Rough figures, taken from calculations and perturbed at random

Q: What does approximate HSE06 give for a pair made of a Nb-for-Hf substitution and an Al-for-Hf substitution (Nb(Hf)–Al(Hf)) in monoclinic hafnium(IV) oxide [P2_1/c]?
A: The binding energy Eb (Fermi level at the conduction band minimum, energy released on pairing) is 0.02 eV.

Task: estimate the approximate HSE06 result for F on O's site next to Y on Hf's site in HfSiO4 [I41/amd].
Answer: binding energy Eb (F(O)^{+} + Y(Hf)^{-} -> (F(O)-Y(Hf))^{0}, energy released on pairing) 0.71 eV

Q: What does approximate HSE06 give for Ca on Ga's site next to Ca on Ga's site in wurtzite GaN [P63mc] (remark: the host may rearrange around Ca_Ga–Ca_Ga(+1))?
A: The binding energy Eb (Ca(Ga)^{0} + Ca(Ga)^{+} -> (Ca(Ga)-Ca(Ga))^{+}, energy released on pairing) is 0.67 eV.

Task: estimate the approximate HSE06 result for a pair made of a S-for-C substitution and a Be-for-Si substitution (S(C)–Be(Si)) in 4H-carborundum [P6_3mc].
Answer: binding energy Eb (Be(Si)^{2-} + S(C)^{2+} -> (Be(Si)-S(C))^{0}, energy released on pairing) 3.29 eV

Task: estimate the approximate HSE06 result for a pair made of a Ca-for-Al substitution and a C-for-Al substitution (Ca(Al)–C(Al)) in sapphire (aluminum(III) oxide) (remark: C_Al–Ca_Al(-6) can rearrange into a lower defect; C_Al–Ca_Al(-6) has rearranged away from the named sites; the host may rearrange around C_Al–Ca_Al(-6); C_Al–Ca_Al(-6) may not be converged; the host may rearrange around C_Al(-3)).
Answer: binding energy Eb (C(Al)^{3-} + Ca(Al)^{-} + 2 e⁻ -> (C(Al)-Ca(Al))^{6-}, energy released on pairing) 0.29 eV

Task: estimate the approximate HSE06 result for a pair made of the In vacancy and a N-for-O substitution (V(In)–N(O)) in bixbyite diindium trioxide [Ia-3].
Answer: binding energy Eb (N(O)^{2+} + V(In)^{0} -> (N(O)-V(In))^{2+}, energy released on pairing) 5.49 eV

Q: What does approximate HSE06 give for a pair made of a H interstitial defect and a Nb-for-Zr substitution (H(i)–Nb(Zr)) in monoclinic zirconium(IV) oxide?
A: The binding energy Eb (Nb(Zr)^{-} + H(i)^{-} -> (Nb(Zr)-H(i))^{2-}, energy released on pairing) is -0.41 eV.

Q: What does approximate HSE06 give for a pair made of a H interstitial defect and the Zr vacancy (H(i)–V(Zr)) in ordered Hf0.5Zr0.5O2 [Pc] (an ordered alloy) (remark: the host may rearrange around v_Zr–H_i(+1); v_Zr(0) can rearrange into a lower defect; the host may rearrange around v_Zr(0); v_Zr can rearrange into a lower defect)?
A: The binding energy Eb (V(Zr)^{0} + H(i)^{+} -> (V(Zr)-H(i))^{+}, energy released on pairing) is 0.94 eV.